Surrogate-model predictions

orthorhombic N2OSi2 in Cmc2_1, boron hopping between interstitial positions, charge state +1
functional: estimated r2SCAN meta-GGA
migration barrier: 1.52 eV

rock-salt CTi in Fm-3m, fluorine hopping between interstitial positions
functional: ML-predicted r2SCAN meta-GGA
migration barrier: 3 eV

α-quartz GeO2 in P3_121, chromium hopping between interstitial positions, charge state +4
functional: estimated HSE06 hybrid DFT
migration barrier: 1.06 eV

tetragonal O2Zr in P4_2/nmc, zirconium-vacancy-assisted migration of zirconium-site rhenium, charge state -1
functional: ML-predicted r2SCAN meta-GGA
migration barrier: 3.3 eV

bixbyite O3Sc2 in Ia-3, silver hopping between interstitial positions, charge state +2
functional: surrogate r2SCAN meta-GGA
migration barrier: 1.68 eV

bixbyite O3Y2 in Ia-3, barium hopping between interstitial positions, charge state +2
functional: surrogate r2SCAN meta-GGA
migration barrier: 1.81 eV

α-quartz O2Si in P3_221, copper hopping between interstitial positions, charge state 0
functional: ML-r2SCAN meta-GGA
migration barrier: 0.14 eV

GaSb in F-43m, Si migration by the interstitial mechanism, zinc-blende, charge +2
functional: ML-r2SCAN meta-GGA
migration barrier: 0.92 eV

Ga2O3 in C2/m, Mn migration by the interstitial mechanism, β-phase, charge +1
functional: ML-estimated r2SCAN meta-GGA
migration barrier: 0.32 eV

ordered ferroelectric Hf0.5Zr0.5O2 in Pc, tantalum hopping between interstitial positions, charge state +3
functional: estimated r2SCAN meta-GGA
migration barrier: 2.29 eV

zinc-blende SZn in F-43m, lutetium hopping between interstitial positions, charge state +3
functional: estimated r2SCAN meta-GGA
migration barrier: 1.35 eV

3C-CSi in F-43m, carbon-vacancy-assisted migration of carbon-site niobium, charge state -2
functional: ML-r2SCAN meta-GGA
migration barrier: 4.21 eV